Source of all values: a machine-learned model estimating the named method's output, not calculations or measurements. Some random noise has been added.

For reference, the estimated r2SCAN+rVV10 work of adhesion (energy per area to part the interface into relaxed surfaces, leaving the impurity where the energy is lower) for aluminum (001) deposited over B impurities at 5.8e14 cm⁻² on gallium oxide (010) (β-gallia type) (remark: this method failed a lab check: a work of adhesion's change between two substrates) is 2.3 J/m^2.
With the estimated r2SCAN+rVV10 functional, the film-substrate work of separation (including relaxation, with the impurity remaining on the surface where it is more stable) for copper (111) bonded to B-terminated aluminium diboride-type hafnium diboride (0001) with 6.5 atoms/nm² of H in between (remark: this method has passed no lab check, and failed one on pairs that react) works out to about 2.4 J/m^2.
Our estimated r2SCAN+rVV10 estimate of the relaxed work of adhesion for nickel (111) on alumina (100) (β-gallia type) with an amount of C equivalent to 0.60 ML trapped beneath the film (remark: this method failed a lab check: a work of adhesion's change between two substrates) is 0.32 J/m^2.
For the Au-N pair (Au_i–N_i) in Si-I, the binding energy E_b (neutral pair from neutral constituents, > 0 is attractive) expected from estimated hybrid DFT (HSE06) is about 1.7 eV.
For the C_Si substitutional defect at the junction of Ta₂AlC (MAX phase) and silicon (100) (remark: an idealized interface), the segregation energy (minimum dopant energy over interface sites minus its energy within the semiconductor) at the estimated DFT (r2SCAN) level of theory is about -0.9 eV.
The estimated DFT (r2SCAN) result for the interfacial dopant segregation energy of one Mo atom in an interstitial position at the plane of contact between LaNi₃ and silicon (111) (remark: an idealized interface) is about -2.8 eV.
For a defect pair of a missing Ca atom and a substitutional La impurity at the Ca site in fluorite calcium fluoride, estimated hybrid DFT (HSE06) gives the pair binding energy (energy cost of separating the pair) for neutral defects as 6.8 eV.
